formula; space group; system; method; remark; result
Ge₃Se₅F₂; P2₁; -; ML-r2SCAN; without LO-TO splitting; ω_max(Γ) 543 cm^-1
Ni₅Sc₂Y₃Ca₅S₁₅; Pmm2; -; ML-r2SCAN; -; incompressibility 75 GPa
a-Sn₂₄Ge₃₆Te₁₇Se₂₃; -; -; ML-HSE06; a learned potential made the glass; predicted electronic gap not counting tail states 1.42 eV
Na₆Cd₂O₈; P6̄m2; (0001) surface; ML-r2SCAN+rVV10; -; ionization potential (IP) 2.39 eV
Zr₂Ga–GaAs (110) interface; -; -; ML-r2SCAN with HSE06 band edges; this method failed a lab check; Schottky barrier height for electrons 0.47 eV
SiGe (96.875% Ge)/SiGe (31.25% Ge) heterojunction, coherently strained to (001)-oriented Si₀.₉₀₆₂₅Sn₀.₀₉₃₇₅; -; -; ML-HSE06 + SOC; this method failed a lab check; conduction-band edge of the second layer above that of the first layer -0.38 eV
Ra2ZnPuO6; Fm-3m; -; ML-HSE06; -; predicted energy gap 2.65 eV
SnSe; I4/m; -; ML-HSE06; -; predicted energy gap 1.12 eV
NiAl (111) (Pm3̄m)/ScAlN₂ (110) (Pmc2₁) [wurtzite (10-10)]; -; -; ML-r2SCAN+rVV10 with HSE06 band edges; this method failed a lab check; Schottky barrier height for electrons 1.79 eV
ZnSiO₃; P1̄; Si-site vacancy; ML-r2SCAN with HSE06 band edges; further charges may be stable; (0/-) thermodynamic transition level above the valence band edge 2.41 eV
BaDy2Ni4P12O41; P1; -; ML-r2SCAN+U; -; shear modulus 35.9 GPa
amorphous Al64Si14Hf14Nb8 oxide; -; -; ML-r2SCAN with HSE06's shift; "a learned potential made the glass; this method failed a lab check"; predicted E_g (Tauc) 4.64 eV
Ga₄PtNi₃; Pm; -; ML-r2SCAN; -; incompressibility 159 GPa
Cd₂Ag₄Gd₃; I4/mmm; -; ML-r2SCAN; -; predicted energy gap 0.00 eV
VIr₃–GaAs (110) interface; -; -; ML-r2SCAN with HSE06 band edges; this method failed a lab check; Schottky barrier height for electrons 0.51 eV
GdTiO3; Pnma; (210) surface; an ML model of the study of adsorption in HSE06 (starting from r2SCAN's structures); -; ΔE_H* (HSE06) -0.70 eV
Sr2Cu3Ga; Fmmm; neutral Sr vacancy, Sr-rich; ML-r2SCAN; -; E_f 2.48 eV
Sc₄C₃ (110) (I4̄3d)/Si (110) (Fd3̄m) interface; -; -; ML-r2SCAN+rVV10; this method failed a lab check; work of separation (WoS) 2.97 J/m²
a-(Al₂O₃)₀.₃₆₁(HfO₂)₀.₅₈₅(SiO₂)₀.₀₅₄; -; -; ML-r2SCAN with HSE06's shift; "a learned potential made the glass; this method failed a lab check"; predicted E_g (Tauc) 5.81 eV
BiCoNaKSe₄; P3̄m1; -; an ML model of an optimally tuned hybrid with spin-orbit coupling; -; predicted energy gap 1.32 eV
Ti₇Co; Fm3̄m; -; ML-r2SCAN; -; formation energy 0.02 eV/atom
Cu₂CaS₂; I4₁/amd; (107) surface; ML-r2SCAN+rVV10; -; E_surf 0.68 J/m²
amorphous W77N15Si8; -; -; ML-r2SCAN; a learned potential made the glass; density 16.37 g/cm^3
Ba₂Ge; Fm3̄m; migration of the Ba interstitial, ion charge: 2, path: the easiest; ML-r2SCAN on a learned potential's paths; -; migration energy barrier 0.38 eV
PtCoO₂ (011̄2) (R3̄m)/ZnS (110) (F4̄3m) interface; -; -; ML-r2SCAN+rVV10; this method failed a lab check; work of separation (WoS) 0.72 J/m²
Ti4GeO; I41md; (112) surface; ML-r2SCAN; -; E_surf 1.98 J/m²
amorphous SiTiOx (Si:Ti = 63:37); -; -; ML-r2SCAN; a learned potential made the glass; energy of formation per atom -2.94 eV/atom
Ni host with N solute at T = 450 K; -; -; ML-r2SCAN; -; segregation free energy at grain boundaries (ΔF_seg) -0.91 eV
Sc₄Lu₄Y₂Te₂S₁₃; P2₁/c; -; ML-rev-vdW-DF2; -; formation energy -2.01 eV/atom
Ga₆₅Ge₁₆As₁₉ metallic glass; -; -; ML-r2SCAN+D3; a learned potential made the glass; predicted electronic gap not counting tail states 1.61 eV
HfSiO₄ (101) (I4₁/amd)/Ge (100) (Fd3̄m) interface; -; -; ML-r2SCAN+rVV10; this method failed a lab check; work of separation (WoS) 0.91 J/m²
Ca₃Sc₂O₆; R3̄c; Sc self-interstitial; ML-HSE06; further charges may be stable; (0/-) thermodynamic transition level above the valence band edge 5.13 eV